Estimated by a model fitted to DFT

* LaZn₅ (101̄0) deposited on PrPt₂ (100): surrogate r2SCAN+rVV10 work of separation W_sep 3.06 J/m²
* Sr(111) on Li2O(110) (antifluorite structure): surrogate r2SCAN+rVV10 (remark: this method failed a lab check: a work of adhesion's change between two substrates) work of separation W_sep 0.55 J/m²
* Fm-3m Th(111) on F-43m InAs(100): surrogate r2SCAN+rVV10 (remark: this method failed a lab check: work of separation) work of separation W_sep 2.36 J/m²
* Ta₃N₅ (001) deposited on NaTmS₂ (0001): surrogate r2SCAN+rVV10 work of separation W_sep 1.08 J/m²
* ErMg (100) deposited on SrTiO₃ (100): surrogate r2SCAN+rVV10 (remark: this method failed a lab check: work of separation) work of separation W_sep 3.7 J/m²
* Pm-3m VTc(100) on Pm-3m Ni3Ge(111): surrogate r2SCAN+rVV10 work of separation W_sep 4.44 J/m²
* WC (101̄0) deposited on Nb (110): surrogate r2SCAN+rVV10 work of separation W_sep 5.77 J/m²
* LiTl (110) deposited on Zr (101̄1): surrogate r2SCAN+rVV10 work of separation W_sep 2.08 J/m²
* Cmcm Hf3AlN(001) on R-3m RbNdS2(0001): surrogate r2SCAN+rVV10 (remark: this method failed a lab check: work of separation) work of separation W_sep 0.27 J/m²
* SnO₂ (100)/Rh (111) interface: surrogate r2SCAN+rVV10 (remark: this method failed a lab check: a work of adhesion's change between two substrates) work of separation W_sep 1.68 J/m²
* Rb₂Se (110) deposited on InGaP₂ (100) [zincblende (110)]: surrogate r2SCAN+rVV10 work of separation W_sep 0.7 J/m²
* Pm-3n V3Si(100) on Ibam Ba2ZnAs2(010): surrogate r2SCAN+rVV10 (remark: this method failed a lab check: work of separation) work of separation W_sep 1.72 J/m²